Fe(110)/rock salt-structured LiF(001) interface; ML-r2SCAN+rVV10 with HSE06 band edges; Schottky barrier Φn 5.75 eV
Ti4VFe5 in P4/mmm, #123; ML-r2SCAN; shear modulus 88 GPa